Surrogate-model predictions for real and hypothetical materials.

ML-r2SCAN+D3 run on amorphous Ge34As15Se7S44 (remark: a learned potential made the glass) finished: formation energy per atom (ΔE_f) = -0.15 eV/atom
ML-r2SCAN run on Mg-Ga compound Mg6Ga5 [Cmmm, orthorhombic], (112) facet finished: WF = 3.80 eV
ML-r2SCAN run on MoIr3 on Cd2SeTe(001) finished: energy per unit interface area = 1.55 J/m²
ML-HSE06+SOC run on junction between AlxGa1−xAs (x = 0.5625) and Al0.1875Ga0.8125As0.1875P0.375Sb0.4375 on a (110) GaAs substrate (remark: this method failed a lab check) finished: valence band lineup (first layer measured from the second layer) = -0.67 eV
ML-r2SCAN+rVV10 with HSE06 band edges run on monolayer PtS2 on Ti(10-11) (remark: this method failed a lab check) finished: Schottky barrier to the conduction band = 2.00 eV
ML-r2SCAN+rVV10 run on Mn3Ga(112) on top of BeSe(111)A, fit 3 (remark: this method failed a lab check) finished: ideal work of separation (W_sep) = 1.20 J/m²
ML-r2SCAN run on Hf4VS3Rh2 [P-3m1], (10-10) surface finished: WF = 3.86 eV
ML-LDA run on Pd-Ru compound PdRu [Pm-3m, cubic], (100) facet finished: WF = 5.09 eV
ML-r2SCAN+rVV10 run on gallium aluminum tellurium oxide glass (Al/(Ga+Al+Te) = 0.11, Te/(Ga+Al+Te) = 0.04) (remark: a learned potential made the glass) finished: mass density = 5.05 g/cm³
ML-r2SCAN+rVV10 run on HfN(001)/Al(001) interface (remark: this method failed a lab check) finished: separation work = 2.12 J/m²
ML-HSE06+SOC run on GaAs0.5Sb0.5/InAs0.5625P0.4375 on InP(001) (remark: this method failed a lab check) finished: valence band lineup (first layer measured from the second layer) = 0.46 eV
ML-r2SCAN with HSE06 band edges run on PtTe on O-terminated diamond(110) (remark: this method failed a lab check) finished: Schottky barrier to the conduction band = 3.46 eV
ML-r2SCAN run on sodium aluminum zirconium oxide (NaAl5Zr2O12) [P1, triclinic] finished: hole effective mass = 6.4 m0
an ML model of the study of a defect (r2SCAN, against HSE06's band edges, with one trapped carrier's self-interaction removed) run on scandium titanium oxide (Sc2Ti2O7) [C2/m, monoclinic], substitutional zinc impurity at the scandium site (remark: further charges may be stable) finished: defect formation energy at mid-gap under the most favorable growth conditions = 0.72 eV
ML-r2SCAN+rVV10 run on Si15H16F3IO4 [P-1, triclinic] finished: predicted band gap = 3.00 eV
ML-r2SCAN run on Hf7Zr29ScMn17Zn7 [P-6m2], (10-11) surface finished: E_surf = 1.85 J/m²
ML-HSE06 run on magnesium beryllium molybdenum nitride (Mg7BeMo8N16) [P6_3/mmc, hexagonal] finished: electronic contribution to the dielectric constant = 10.5
ML-r2SCAN run on W [Pm-3n], dilute Mn solute finished: solution energy relative to the elemental solute = 0.48 eV
ML-r2SCAN run on Y5SnGeN2 [P-3m1], (10-10) surface finished: E_surf = 1.03 J/m²
ML-r2SCAN+rVV10 run on two-layer TeSe (remark: this method failed a lab check) finished: work of adhesion (W_ad) = 0.351 J/m²
ML-r2SCAN run on Ti9O2N4 [C2/m, monoclinic] finished: electron-phonon resistivity at 300 K = 71 μΩ·cm
ML-r2SCAN+rVV10 with HSE06 band edges run on Pb(110)/single-layer SnS junction (remark: this method failed a lab check) finished: Schottky barrier to the conduction band = 0.77 eV
ML-r2SCAN run on carbon in platinum at 800 K finished: ΔG_seg at grain boundaries = -0.32 eV
ML-r2SCAN run on calcium cadmium fluoride (Ca4CdF10) [R-3m, rhombohedral], (01-12) facet finished: E_surf = 0.63 J/m²